Estimated by a model fitted to DFT

Compound & Symmetry & Case & Method & Result \\
\hline
4H-SiC & P63mc & 1NN complex of the Bi_Si substitutional defect with a single Te atom replacing C & estimated HSE06 & binding energy at E_F = mid-gap -0.56 eV \\
o-HfO2 & Pca21 & substitutional yttrium on the hafnium sublattice paired with a missing hafnium atom & surrogate HSE06 & binding energy with pair and constituents neutral 0.88 eV \\
silicon & - & C-on-Si substitution adjacent to Pd substituting for Si & surrogate HSE06 & stabilization energy of the pair in C_Si(0) + Pd_Si(-1) → C_Si–Pd_Si(-1) 0.52 eV \\
w-AlN & - & nearest-neighbour pair of one As atom in place of a host N atom and Mn occupying one Al site & ML-predicted HSE06 & binding energy (positive if they attract) (As_N(0) + Mn_Al(-1) → As_N–Mn_Al(-1)) 0.32 eV \\